Within ML-r²SCAN, Zr₃Fe₂Y (No. 123) (remark: probably metallic, and in good metals electrons carry most of the heat) is found to have a minimum lattice thermal conductivity of 0.685 W/(m K).
Within ML-r²SCAN, Ca₂Pt₂Mn (No. 15) is found to have a highest plasma frequency of 3.03 eV.